Compound & Space group & System & Functional & Remark & Result \\
\hline
TaClF$_8$ & Pcca & - & ML-r²SCAN+rVV10 & - & mean electron mass 8 electron masses \\
BAs & F-43m & H interstitial (H$_{\mathrm{i}}$) & ML-HSE06 & further charges may be stable & transition level above valence band (+1/0) 0.7 eV \\